Values estimated by a neural network for materials that may not exist.

Calculations on Te_i diffusion in BeCd3Te4 in P-43m, cubic (path: the easiest) with ML-r²SCAN+rVV10 on a learned potential's paths yield a migration energy barrier of 0.18 eV. Calculations on strontium vacancy hopping in Rh2SrGe2 in I4/mmm, tetragonal (path: the easiest) with ML-r²SCAN on a learned potential's paths yield a migration energy barrier of 2.37 eV. With ML-r²SCAN+rVV10 on a learned potential's paths, we obtain for samarium vacancy hopping in ThSm2S5 in Pnma, orthorhombic (ion charge: 3, path: the easiest) a migration energy barrier of 1.75 eV. With ML-r²SCAN on a learned potential's paths, we obtain for S migration by the vacancy mechanism in Y2NpS3 in I4/mmm (path: the easiest) a migration energy barrier of 2.03 eV. Calculations on sodium vacancy hopping in NaUO11Ta3 in C2/c, monoclinic (ion charge: 1, path: the easiest) with ML-r²SCAN on a learned potential's paths yield a migration energy barrier of 1.87 eV. With ML-HSE06 on a learned potential's paths, we obtain for barium vacancy hopping in Ba2Sb2O5 in P21/c, monoclinic (ion charge: 2, path: the easiest) a migration energy barrier of 0.98 eV. Calculations on oxygen vacancy hopping in V2InLi3O8 in P1, triclinic (ion charge: -2, path: the easiest) with ML-HSE06 on a learned potential's paths yield a migration energy barrier of 0.67 eV. With ML-r²SCAN on a learned potential's paths, we obtain for Pb_i diffusion in Pb2Ti3Sr2CO12 in Ima2, orthorhombic (ion charge: 2, path: the easiest) a migration energy barrier of 0.34 eV.